Calculated results with some random noise added

cubic Cu₂O (Pn3̄m), Zn incorporated on the Cu sublattice adjacent to a H interstitial
functional: approximate HSE06
binding energy (positive if they attract) (Fermi level at mid-gap): 0.6 eV

GaN, C incorporated on the N sublattice adjacent to Ca incorporated on the Ga sublattice
functional: approximate HSE06
binding energy (positive if they attract) (C_N(+1) + Ca_Ga(+1) → C_N–Ca_Ga(+2)): 2.16 eV

h-BN (P6₃/mmc), B-on-N antisite defect adjacent to Be incorporated on the B sublattice
functional: approximate HSE06
remark: B_N–Be_B(+1) may not be converged; B_N(+1) may not be converged
binding energy (positive if they attract) (B_N(+1) + Be_B(0) → B_N–Be_B(+1)): 3.79 eV

polar orthorhombic HfO₂ (Pca2₁), Al incorporated on the Hf sublattice adjacent to F incorporated on the O sublattice
functional: approximate HSE06
binding energy (positive if they attract) (Al_Hf(-1) + F_O(-1) → Al_Hf–F_O(-2)): 0.08 eV

β-Si₃N₄ (P6₃/m), C incorporated on the Si sublattice adjacent to a N vacancy defect
functional: approximate HSE06
remark: C_Si–v_N can rearrange into a lower defect
binding energy (positive if they attract) (C_Si(0) + v_N(+1) → C_Si–v_N(+1)): 3.23 eV

bixbyite In₂O₃, Mg incorporated on the In sublattice adjacent to Mg incorporated on the In sublattice
functional: approximate HSE06
binding energy (positive if they attract) (Mg_In(-1) + Mg_In(-1) → Mg_In–Mg_In(-2)): -0.29 eV

AlAs, Te incorporated on the As sublattice adjacent to an Al vacancy defect
functional: approximate HSE06
remark: v_Al can rearrange into a lower defect
binding energy (positive if they attract) (Te_As(+1) + v_Al(-2) → Te_As–v_Al(-1)): 1.38 eV

β-Ga₂O₃ (C2/m), Hf incorporated on the Ga sublattice adjacent to Si incorporated on the Ga sublattice
functional: approximate HSE06
binding energy (positive if they attract) (Fermi level at the conduction band's bottom): -0.04 eV